None of the values below was calculated or measured; each is a machine-learned estimate of what the named method would yield. Some random noise has been added.

Entry for the nearest-neighbour configuration of the La-on-Si substitution and W at an interstitial site in HfSiO4: estimated HSE06 neutral-state binding energy = about 7.1 eV.
Property: binding energy (neutral pair relative to its separate neutral parts, positive if bound); system: a single S atom replacing C and the Pt interstitial side by side in SiC (P63mc); estimated HSE06 value: about 2.0 eV.
For the neutral binding energy (referenced to the two isolated neutral defects, positive if pairing is favoured) of the first-neighbour pair formed by the Cr_Be substitutional defect and interstitial Zn in BeO, estimated HSE06 yields 0.3 eV.
The estimated HSE06 result for the binding energy (cost of moving the two defects far apart, all species neutral) of a defect pair in monolayer MoTe2 with an adsorbed O atom next to an extra B atom on the monolayer is 1.92 eV.
Here the binding energy (neutral pair relative to its separate neutral parts, positive if bound) for the 1NN complex of the vanadium-on-Ga substitution with one Ti atom in an interstitial position in GaN (P63mc) is given by estimated HSE06 as 1.6 eV.
Estimated HSE06 | interstitial Au captured by a vacancy on the O sublattice in tetragonal SrTiO3 (remark: all defects neutral) | defect-defect binding energy | 5.26 eV
At the estimated HSE06 level, the binding energy for a complex of Y at a site normally held by Ge and the Bi_Ge substitutional defect at nearest-neighbour separation in quartz-type GeO2 (remark: all defects neutral) is about 4.37 eV.
At the estimated HSE06 level, the pair binding energy (neutral charge states, negative if unbound) for a single W atom replacing Ga and the P monovacancy in adjacent positions in the zinc-blende GaP lattice is 1.02 eV.
With estimated HSE06, the pairwise binding energy for the vanadium interstitial and Cu at a site normally held by B side by side in BN (F-43m) (remark: all defects neutral) is 5.5 eV.
Going by estimated HSE06, the neutral binding energy (referenced to the two isolated neutral defects, positive if pairing is favoured) for a complex of the Te-on-Se substitution and a single Mo interstitial at nearest-neighbour separation in ZnSe (F-43m) should be 0.3 eV.
Within the estimated HSE06 approximation, the neutral-state binding energy for the nearest-neighbour configuration of Sb on the Mo sublattice and Hf on the Te sublattice in monolayer MoTe2 takes the value about 2.2 eV.
This section concerns an interstitial Ti atom in the first coordination shell of one Li atom in an interstitial position in diamond (remark: all defects neutral), whose binding energy in estimated HSE06 is about 3.2 eV.
